# Values estimated by a neural network

Sr2MgCo2 (Immm)
functional: ML-r2SCAN meta-GGA
N(EF): 0.470 per eV per atom